Surrogate-model predictions

[estimated DFT-HSE06] zinc-blende SiC, pair made of vanadium at the silicon position and fluorine at the silicon position: E_bind for F_Si (q = +1) + vanadium_Si (q = 0) → (F_Si-vanadium_Si) (q = +1) (positive means attraction) = 0.7 eV
[ML-estimated DFT-HSE06] bixbyite In2O3 (Ia-3), As on O's site next to Ti on In's site: E_bind for As_O (q = +1) + Ti_In (q = +1) → (As_O-Ti_In) (q = +2) (positive means attraction) = 0.3 eV
[estimated DFT-HSE06] HfO2 (Pca21), Nb on Hf's site next to Se on O's site: E_bind for Nb_Hf (q = -4) + Se_O (q = -1) → (Nb_Hf-Se_O) (q = -5) (positive means attraction) = 0.97 eV
[ML-DFT-HSE06] monoclinic ZrO₂ (No. 14), pair made of hydrogen in an interstitial position and indium at the zirconium position: E_bind for neutral defects (positive means attraction) = 4.88 eV
[estimated DFT-HSE06] Si, pair made of manganese in an interstitial position and bismuth on a lattice site: E_bind for Fermi energy at mid-gap (positive means attraction) = -0.16 eV
[ML-predicted DFT-HSE06] β-Ga2O3 (C2/m), Sc on Ga's site next to interstitial O: E_bind for Sc_Ga (q = 0) + Oᵢ (q = -2) → (Sc_Ga-Oᵢ) (q = -2) (positive means attraction) = 0.88 eV
[ML-DFT-HSE06] alpha-Al₂O₃ (No. 167), pair made of selenium at the oxygen position and beryllium at the aluminum position: E_bind for Fermi energy at mid-gap (positive means attraction) = 0.68 eV
[estimated DFT-HSE06] GaN, pair made of cobalt in an interstitial position and iron at the gallium position: E_bind for Fe_Ga (q = 0) + Coᵢ (q = +2) → (Fe_Ga-Coᵢ) (q = +2) (positive means attraction) = 0.37 eV
[ML-estimated DFT-HSE06] ordered Hf₀.₅Zr₀.₅O₂ (No. 7), pair made of zinc at the hafnium position and strontium at the zirconium position, ordered alloy: E_bind for Sr_Zr (q = +1) + Zn_Hf (q = 0) → (Sr_Zr-Zn_Hf) (q = +1) (positive means attraction) = 1.39 eV
[ML-estimated DFT-HSE06] diamond-cubic Ge (Fd-3m), As on Ge's site next to interstitial C: E_bind for As_Ge (q = +1) + Cᵢ (q = 0) → (As_Ge-Cᵢ) (q = +1) (positive means attraction) = 0.34 eV
[ML-predicted DFT-HSE06] α-quartz SiO2 (P3221), Zn on Si's site next to interstitial C: E_bind for Fermi energy at the valence band edge (positive means attraction) = 2.89 eV
[ML-estimated DFT-HSE06] GaAs, pair made of niobium at the gallium position and sodium at the gallium position: E_bind for Na_Ga (q = -2) + Nb_Ga (q = +2) → (Na_Ga-Nb_Ga) (q = 0) (positive means attraction) = 1.2 eV